crystal	space group	system	method	remark	result
hexagonal ordered In0.25Al0.75S	P63/mmc	-	ML-r2SCAN+rVV10 and HSE06	-	static dielectric constant 8.9
orthorhombic Li2BeSiO4	C2221	-	ML-r2SCAN meta-GGA	without LO-TO splitting	top zone-centre optical mode 1014 1/cm
amorphous Al0.9Ho0.1O1.5 on GaP	-	-	ML-r2SCAN with hybrid band edges	a learned potential made the glass; this method failed a lab check; 4f levels left out	conduction band discontinuity ΔE_c (positive if higher in Al0.9Ho0.1O1.5) 1.77 eV
Y5SbS4	Immm	(013) surface	ML-r2SCAN meta-GGA	-	H adsorption energy (r2SCAN) -0.14 eV
(1 1 0)-oriented cubic Na2W2O7 surface	Fd-3m	-	ML-r2SCAN meta-GGA	-	surface energy γ 1.02 J/m2
monoclinic Ba4Ge5Ga2	P2/m	-	ML-r2SCAN meta-GGA	-	plasma energy ħω_p 2.44 eV
amorphous SiO2/HfO2 with a mixed-oxide dipole layer (75% Th, 25% In)	-	-	ML-r2SCAN meta-GGA	a learned potential made the glass; this method failed a lab check; the HfO2 is largely crystalline	threshold-voltage change (ΔV_TH) -0.303 V
amorphous Ga74Mo26 oxynitride with 11% N	-	-	ML-r2SCAN with HSE06's shift	a learned potential made the glass; this method failed a lab check	estimated Tauc-plot optical bandgap 3.69 eV
1L-Sb2Te3/WSi2(110)	-	-	ML-r2SCAN+rVV10 with HSE06 band edges	this method failed a lab check	electron barrier height -0.22 eV
orthorhombic CuGa2Te2Cl4	Amm2	-	ML-r2SCAN+rVV10	-	E_form -0.87 eV/atom
Co/diamond(100) Schottky junction	-	-	ML-r2SCAN meta-GGA	-	interfacial energy 4.39 J/m2
hexagonal Zr6CoNiPd2Au8	P-62m	-	ML-r2SCAN meta-GGA	-	E_form -0.59 eV/atom
(20-21)-oriented hexagonal MoNiRh surface	P-62m	-	ML-RPBE	-	E_ads(H) from RPBE -0.64 eV
a-Se92Nb8	-	-	ML-r2SCAN with HSE06's shift	a learned potential made the glass; this method failed a lab check	estimated Tauc-plot optical bandgap 1.35 eV
CsKSc2Cd2Se6	Cmcm	at 300 K	ML-r2SCAN+rVV10	-	κ_lat without phonon-isotope scattering 0.99 W/m·K
half-Heusler DyNiSb(100) covered by trigonal La2O3(0001)	-	-	ML-r2SCAN+rVV10 with HSE06 band edges	4f levels left out	valence band discontinuity ΔE_v (positive if higher in La2O3) -3.55 eV
hexagonal ordered Si0.5Sn0.5Se2	P63mc	-	ML-r2SCAN+rVV10	-	hole effective mass m_p* 1.08 m₀
rhombohedral Ca3La7ScBi2O18	R3	-	ML-r2SCAN meta-GGA	-	ion-clamped dielectric constant 4.39
rhombohedral Th2ScN2	R-3m	-	ML-r2SCAN+rVV10	-	rigidity modulus 51 GPa
monoclinic Na2HgSiTe4	C2	-	ML-HSE06 hybrid DFT	-	ion-clamped dielectric constant 6.93
monoclinic Cu3ZnO4	P2/c	Ni substituting for Cu (Ni(Cu))	ML-r2SCAN with HSE06 band edges	further charges may be stable	(0/1-) defect level above the top of the valence band 2.06 eV
orthorhombic EuY2Al2CdSe8	Imma	-	ML-r2SCAN+rVV10	-	E_form -1.56 eV/atom
(3 1 -2)-oriented monoclinic ordered Hf2.5Zr0.5N2 surface	C2/m	-	ML-r2SCAN meta-GGA	-	work function φ 3.12 eV
a-Sb51Se23Si17Ge9	-	-	ML-r2SCAN+rVV10	a learned potential made the glass	elastic modulus (E) 32.5 GPa
monoclinic CrV(PO4)2	C2/m	-	ML-r2SCAN+U	-	conduction-band effective mass 9.3 m₀
TiCr3	Immm	-	ML-r2SCAN meta-GGA	-	rigidity modulus 73 GPa
BaPtZnIn	R3m	(01-12) surface	ML-r2SCAN meta-GGA	-	work function φ 3.15 eV
triclinic Na4BeAlSi4O12I	P-1	-	ML-r2SCAN meta-GGA	-	hole effective mass m_p* 15.2 m₀
a-PbO-Bi2O3 (molar ratio 96.9:3.1)	-	-	ML-r2SCAN+rVV10	a learned potential made the glass	elastic modulus (E) 30.0 GPa
hexagonal TiPdGe	P-62m	neutral vacancy on the Ti sublattice (V(Ti)), Ti-rich	ML-r2SCAN meta-GGA	-	formation enthalpy 2.36 eV
Nb3Rh/AlN(0001) Schottky junction	-	-	ML-r2SCAN meta-GGA	-	interfacial energy 2.31 J/m2
LiH3P2O6	P-1	at 300 K	ML-r2SCAN meta-GGA	-	κ_lat without phonon-isotope scattering 2.10 W/m·K